| Formula | Theory | Remark | Result |
|---|---|---|---|
| interface of Al0.0625Ga0.9375As0.5P0.5 with Al0.375Ga0.625As0.0625P0.9375 grown on GaP(001) | ML-HSE06+SOC | this method failed a lab check | Ev(Al0.0625Ga0.9375As0.5P0.5) - Ev(Al0.375Ga0.625As0.0625P0.9375) 0.52 eV |
| interface of Si0.71875Ge0.28125 with Si0.53125Ge0.46875 grown on Si(110) | ML-HSE06+SOC | this method failed a lab check | Ev(Si0.71875Ge0.28125) - Ev(Si0.53125Ge0.46875) -0.20 eV |
| interface of GaAs0.5Sb0.5 with Al0.5625Ga0.4375As grown on GaAs(001) | ML-HSE06+SOC | this method failed a lab check | Ev(GaAs0.5Sb0.5) - Ev(Al0.5625Ga0.4375As) 0.99 eV |
| interface of In0.625Al0.3125Ga0.0625As with ZnS0.25Te0.75 grown on InP(001) | ML-HSE06+SOC | this method failed a lab check | Ev(In0.625Al0.3125Ga0.0625As) - Ev(ZnS0.25Te0.75) 0.04 eV |
| In0.9375Al0.0625As0.875P0.125/Al0.25Ga0.75Sb on InAs0.625P0.375(001) | ML-HSE06+SOC | this method failed a lab check | Ev(In0.9375Al0.0625As0.875P0.125) - Ev(Al0.25Ga0.75Sb) -0.67 eV |
| Al0.4375Ga0.5625As0.6875P0.3125/In0.75Ga0.25P on GaSb(110) | ML-HSE06+SOC | this method failed a lab check | Ev(Al0.4375Ga0.5625As0.6875P0.3125) - Ev(In0.75Ga0.25P) 0.21 eV |
| interface of In0.1875Ga0.8125As0.5P0.5 with In0.125Al0.0625Ga0.8125As grown on GaAs(001) | ML-HSE06+SOC | this method failed a lab check | Ev(In0.1875Ga0.8125As0.5P0.5) - Ev(In0.125Al0.0625Ga0.8125As) -0.22 eV |
| interface of ZnS0.5625Te0.4375 with Hg0.375Zn0.625Se grown on In0.25Al0.75As(001) | ML-HSE06+SOC | this method failed a lab check | Ev(ZnS0.5625Te0.4375) - Ev(Hg0.375Zn0.625Se) 0.16 eV |
| interface of Al0.875Ga0.125As0.3125P0.6875 with In0.125Ga0.875As0.25P0.75 grown on GaAs(001) | ML-HSE06+SOC | this method failed a lab check | Ev(Al0.875Ga0.125As0.3125P0.6875) - Ev(In0.125Ga0.875As0.25P0.75) -0.46 eV |
| GaAs0.1875Sb0.8125/In0.4375Al0.1875Ga0.375As on GaSb(001) | ML-HSE06+SOC | this method failed a lab check | Ev(GaAs0.1875Sb0.8125) - Ev(In0.4375Al0.1875Ga0.375As) 0.44 eV |
| interface of In0.8125Ga0.1875As0.5P0.5 with In0.875Al0.125P grown on GaSb(001) | ML-HSE06+SOC | this method failed a lab check | Ev(In0.8125Ga0.1875As0.5P0.5) - Ev(In0.875Al0.125P) 0.20 eV |
| interface of GaAs0.5Sb0.5 with Al0.5Ga0.5As0.1875Sb0.8125 grown on InP(001) | ML-HSE06+SOC | this method failed a lab check | Ev(GaAs0.5Sb0.5) - Ev(Al0.5Ga0.5As0.1875Sb0.8125) -0.10 eV |